Estimates for ideal, clean interfaces

We ran estimated r2SCAN+rVV10 on a fcc Cu(110)/cubic Na2Se(110) junction (remark: this method failed a lab check: work of separation) and found that its work of separation is 0.92 J/m².
When Immm RbO(011) on I41/amd BaCu2O2(100) is calculated with estimated r2SCAN+rVV10, the work of separation is 0.52 J/m².
When Pd(111) on MgWO4(−111) (wolframite structure) is calculated with estimated r2SCAN+rVV10 (remark: this method failed a lab check: a work of adhesion's change between two substrates), the work of separation is 0.96 J/m².
We ran estimated r2SCAN+rVV10 on a hcp Er(10-11)/C11b TaNi2(001) junction and found that its work of separation is 3.9 J/m².
We ran estimated r2SCAN+rVV10 on an orthorhombic ZrGe2(001)/tetragonal Zr5Te4(110) junction and found that its work of separation is 1.72 J/m².
When rock salt-type TaC(110) with a Ce(111) overlayer is calculated with estimated r2SCAN+rVV10 (remark: this method has passed no lab check, and failed one on pairs that react), the work of separation is 4.55 J/m².
We ran estimated r2SCAN+rVV10 on a tetragonal W2B(001)/L12 VRh3(110) junction and found that its work of separation is 5.58 J/m².
When a hexagonal close-packed Lu(10-10)/orthorhombic PtSi(101) junction is calculated with estimated r2SCAN+rVV10, the work of separation is 3.86 J/m².
We ran estimated r2SCAN+rVV10 on P-3m1 Sc2C(0001) on P63mc MoN(11-20) and found that its work of separation is 3.68 J/m².
We ran estimated r2SCAN+rVV10 on a cubic Cu3Au(110)/hexagonal HfB2(0001) junction and found that its work of separation is 4.22 J/m².
We ran estimated r2SCAN+rVV10 on P42/mnm RuO2(100) on Im-3m Cr(110) and found that its work of separation is 4.76 J/m².
We ran estimated r2SCAN+rVV10 on P-3m1 Sb2Te(0001) on C2/m Ga4GeO8(20-1) (remark: this method failed a lab check: work of separation) and found that its work of separation is 0.39 J/m².
When a rhombohedral PdCoO2(0001)/body-centered tetragonal Pa(101) junction is calculated with estimated r2SCAN+rVV10, the work of separation is 6.14 J/m².
We ran estimated r2SCAN+rVV10 on a trigonal TiSe2(0001)/hexagonal BaAgSb(10-12) junction (remark: this method failed a lab check: work of separation) and found that its work of separation is 0.76 J/m².
When Ru(0001) on MoSi2(110) (molybdenum disilicide structure) is calculated with estimated r2SCAN+rVV10 (remark: this method has passed no lab check, and failed one on pairs that react), the work of separation is 4.84 J/m².
We ran estimated r2SCAN+rVV10 on a tetragonal ZrAl3(001)/C11b TaNi2(001) junction and found that its work of separation is 4.37 J/m².